amorphous Hf0.7In0.3O1.85–1L tungsten diselenide interface | ML-r2SCAN with hybrid band edges (remark: a learned potential made the glass; this method failed a lab check) | electron tunneling barrier: 0.45 eV
Ca3SmSc4Ge4 (space group P21) | ML-DFT-r2SCAN | Drude plasma frequency: 1.15 eV